Calculated results with some random noise added

We ran approximate HSE06 hybrid DFT on Ge on Si's site next to interstitial Co in diamond cubic Si (space group Fd-3m) and found that its pair binding energy (energy cost of separating the pair) for Fermi energy at mid-gap is 0.11 eV.